Machine-learning estimates, not calculations

Within ML-r2SCAN+rVV10, a cubic ZrC(100)/tetragonal TiSb₂(101) junction is found to have a W_sep of 1.78 J/m². Pt3Sn(111) on Ta2Si(101) (CuAl2 structure) was studied in ML-r2SCAN+rVV10 (remark: this method has passed no lab check, and failed one on pairs that react), where its W_sep equals 3.95 J/m². a rhombohedral PtCoO₂(112̄0)/cubic LaSn₃(111) junction was studied in ML-r2SCAN+rVV10, where its W_sep equals 2.41 J/m². a hexagonal Pd₂Si(0001)/hexagonal SrPd₅(0001) junction was studied in ML-r2SCAN+rVV10, where its W_sep equals 3.83 J/m². Within ML-r2SCAN+rVV10, a monoclinic Pt₃Si(101̄)/hexagonal BaAg₅(112̄1) junction is found to have a W_sep of 2.33 J/m². Within ML-r2SCAN+rVV10, an orthorhombic AuSn₄(010)/rhombohedral CuAlO₂(112̄0) junction (remark: this method failed a lab check: work of separation) is found to have a W_sep of 0.68 J/m². Within ML-r2SCAN+rVV10, Pnma NiGe(001) on P42/nmc ZrO2(100) (remark: this method failed a lab check: work of separation) is found to have a W_sep of 1.52 J/m². Im-3m Na(110) on Pna21 CdP2(100) was studied in ML-r2SCAN+rVV10 (remark: this method failed a lab check: work of separation), where its W_sep equals 0.86 J/m². a cubic ZrOS(110)/rhombohedral BiFeO₃(112̄0) junction was studied in ML-r2SCAN+rVV10, where its W_sep equals 1.9 J/m². Within ML-r2SCAN+rVV10, a cubic ScPt(110)/TiO₂(101) (P4₂/mnm) junction (remark: this method failed a lab check: work of separation) is found to have a W_sep of 2.34 J/m². Within ML-r2SCAN+rVV10, a cubic YAg(111)/orthorhombic BiTi₈O₇(010) junction is found to have a W_sep of 1.85 J/m². a cubic Mo₃Ga(110)/cubic Rb₂Te(110) junction was studied in ML-r2SCAN+rVV10 (remark: this method failed a lab check: work of separation), where its W_sep equals 1.03 J/m².